Properties predicted by machine learning for possibly hypothetical materials

Zr2InN (10-10)/CaO2H2 (0001) junction by ML-r2SCAN+rVV10 (remark: this method failed a lab check) -> work of interfacial separation 0.47 J m⁻²
C8H10F2P6O3 [Pmc21] by ML-r2SCAN+rVV10 -> conduction-band effective mass 3.3 m0